Sr4MgGeTe2Se in I-42m, no. 121 by ML-r2SCAN+rVV10 -> enthalpy of formation -1.57 eV/atom
stack of two SrSc2O4 monolayers by ML-r2SCAN+rVV10 (remark: this method failed a lab check) -> W_sep 0.383 J m⁻²
CsLi2SbTe4 in I-42m, no. 121, neutral V_Te, under tellurium-rich conditions by ML-r2SCAN+rVV10 -> E_form 0.80 eV
Cs2HgBr4 in Pnma, no. 62 by ML-r2SCAN meta-GGA -> clamped-ion permittivity ε_∞ computed with the r2SCAN functional 3.08
K2TiF6 in P63mc by ML-r2SCAN meta-GGA -> static ε_r 7.3
Fe5Co3 in I4/mmm by ML-r2SCAN meta-GGA -> ħω_p 6.06 eV
Pr2O2S in P-3m1 by ML-r2SCAN meta-GGA -> isotropic average of the lattice thermal conductivity tensor at room temperature without isotopic disorder (phonon Boltzmann equation, r2SCAN meta-GGA) 14.5 W/mK
R-3m Pt2Te3(0001) on Pm-3m PbTiO3(100) by ML-r2SCAN+rVV10 (remark: this method failed a lab check) -> ideal work of separation 0.46 J m⁻²
a-Ga0.61As0.24Si0.15 by ML-r2SCAN+D3 (remark: a learned potential made the glass) -> ΔE_f -0.41 eV/atom
non-crystalline As0.45S0.37Ga0.12Se0.06 by ML-r2SCAN+D3 (remark: a learned potential made the glass) -> predicted gap without tail states 1.60 eV
Sr3Lu4O9 in Cc, (20-3) surface by ML-r2SCAN meta-GGA -> γ_surf 1.23 J m⁻²
La4VBi3O12 in P2_1/m, no. 11 by ML-r2SCAN+U -> enthalpy of formation -2.72 eV/atom